Surrogate-model predictions

With ML-HSE06, we obtain for the Sc_Zn–V_Zn complex with charge -1 in zinc-blende ZnTe an energy barrier for diffusion (excluding formation) of 1.44 eV.